In$_{0.4375}$Ga$_{0.5625}$As/GaAs$_{0.625}$P$_{0.375}$ heterostructure on GaAs(001) by ML-HSE06 + SOC (remark: this method failed a lab check) -> CBO (GaAs$_{0.625}$P$_{0.375}$ − In$_{0.4375}$Ga$_{0.5625}$As) 0.5 eV
Zn0.9375Mg0.0625Se/GaAs0.8125P0.1875 on GaAs(001) by ML-HSE06 + SOC (remark: this method failed a lab check) -> CBO (GaAs$_{0.8125}$P$_{0.1875}$ − Zn$_{0.9375}$Mg$_{0.0625}$Se) 0.0 eV
In$_{0.5}$Al$_{0.3125}$Ga$_{0.1875}$As/ZnTe heterostructure on ZnSe(110) by ML-HSE06 + SOC (remark: this method failed a lab check) -> CBO (ZnTe − In$_{0.5}$Al$_{0.3125}$Ga$_{0.1875}$As) 0.6 eV
In0.1875Ga0.8125As0.125Sb0.875/In0.625Al0.375As0.4375Sb0.5625 on In0.54Al0.46As(001) by ML-HSE06 + SOC (remark: this method failed a lab check) -> CBO (In$_{0.625}$Al$_{0.375}$As$_{0.4375}$Sb$_{0.5625}$ − In$_{0.1875}$Ga$_{0.8125}$As$_{0.125}$Sb$_{0.875}$) 0.0 eV
MgS$_{0.3125}$Se$_{0.6875}$/InP heterostructure on AlAs$_{0.5}$Sb$_{0.5}$(001) by ML-HSE06 + SOC (remark: this method failed a lab check) -> CBO (InP − MgS$_{0.3125}$Se$_{0.6875}$) -0.8 eV
Al0.625Ga0.375As0.5P0.375Sb0.125/In0.5625Ga0.4375As on GaAs(001) by ML-HSE06 + SOC (remark: this method failed a lab check) -> CBO (In$_{0.5625}$Ga$_{0.4375}$As − Al$_{0.625}$Ga$_{0.375}$As$_{0.5}$P$_{0.375}$Sb$_{0.125}$) -0.6 eV
Al$_{0.625}$Ga$_{0.375}$As/Si$_{0.125}$Ge$_{0.875}$ heterostructure on Si$_{0.5}$Ge$_{0.5}$(001) by ML-HSE06 + SOC (remark: this method failed a lab check) -> CBO (Si$_{0.125}$Ge$_{0.875}$ − Al$_{0.625}$Ga$_{0.375}$As) 0.0 eV
MgS$_{0.25}$Te$_{0.75}$/Hg$_{0.25}$Cd$_{0.75}$Se heterostructure on CdTe(001) by ML-HSE06 + SOC (remark: this method failed a lab check) -> CBO (Hg$_{0.25}$Cd$_{0.75}$Se − MgS$_{0.25}$Te$_{0.75}$) -1.6 eV
Al$_{0.25}$Ga$_{0.75}$As/In$_{0.5625}$Al$_{0.125}$Ga$_{0.3125}$P heterostructure on Ge$_{0.9}$Sn$_{0.1}$(110) by ML-HSE06 + SOC (remark: this method failed a lab check) -> CBO (In$_{0.5625}$Al$_{0.125}$Ga$_{0.3125}$P − Al$_{0.25}$Ga$_{0.75}$As) 0.1 eV
GaAs$_{0.5}$Sb$_{0.5}$/AlAs$_{0.0625}$Sb$_{0.9375}$ heterostructure on In$_{0.75}$Al$_{0.25}$As(110) by ML-HSE06 + SOC (remark: this method failed a lab check) -> CBO (AlAs$_{0.0625}$Sb$_{0.9375}$ − GaAs$_{0.5}$Sb$_{0.5}$) 0.6 eV
CdSe$_{0.75}$Te$_{0.25}$/Hg$_{0.625}$Mg$_{0.375}$Te heterostructure on MgS$_{0.125}$Te$_{0.875}$(001) by ML-HSE06 + SOC (remark: this method failed a lab check) -> CBO (Hg$_{0.625}$Mg$_{0.375}$Te − CdSe$_{0.75}$Te$_{0.25}$) 0.1 eV
InAs/In$_{0.5625}$Ga$_{0.4375}$As$_{0.1875}$Sb$_{0.8125}$ heterostructure on GaSb(001) by ML-HSE06 + SOC (remark: this method failed a lab check) -> CBO (In$_{0.5625}$Ga$_{0.4375}$As$_{0.1875}$Sb$_{0.8125}$ − InAs) 0.6 eV